LiCuBeSiO$_{4}$ (I-4, #82)
functional: ML-r²SCAN+rVV10
energy of formation: -2.40 eV per atom

Hg in Ru at 500 K
functional: ML-r2SCAN
free energy of segregation to grain boundaries: -0.91 eV

Fe$_{4}$Ru$_{2}$O$_{9}$ (Pmmm, #47), Fe monovacancy, at the allowed chemical potentials that minimize its formation energy
functional: ML-r²SCAN with HSE06 band edges
remark: further charges may be stable
formation energy with Fermi level in mid gap: 1.04 eV

Y2Be3Mg2 (Cmmm)
functional: ML-r2SCAN
resistivity at 300 K: 28.5 μΩ cm